Rough figures, taken from calculations and perturbed at random

formula; symmetry; case; functional; binding energy (positive if they attract) (La_Hf(0) + La_Zr(0) → La_Hf–La_Zr(0)) [eV]
ordered Hf0.5Zr0.5O2; #7; complex of a La atom occupying a Hf lattice site and a La atom occupying a Zr lattice site, ordered arrangement of the alloy atoms; approximate hybrid DFT (HSE06); 1.25